A fitted model's guesses for possibly hypothetical materials

ML-HSE06 run on Br1 H1 Ni1 Se1 in P63mc finished: estimated energy gap = 2.34 eV
ML-HSE06 run on Na1 O9 P3 Sr1 in P-1 finished: estimated energy gap = 7.47 eV